amorphous Nb43N57 at 2.180 g/cm³; ML-r2SCAN+rVV10 (remark: a learned potential made the glass); formation energy E_f -1.11 eV atom⁻¹
amorphous Co0.71Fe0.16B0.13; ML-r2SCAN (remark: a learned potential made the glass); formation energy E_f 0.05 eV atom⁻¹
amorphous Co0.65Ta0.08P0.27; ML-r2SCAN (remark: a learned potential made the glass); formation energy E_f -0.26 eV atom⁻¹
amorphous W0.51Al0.4Ge0.09O2.31; ML-r2SCAN+rVV10 (remark: a learned potential made the glass); formation energy E_f -2.48 eV atom⁻¹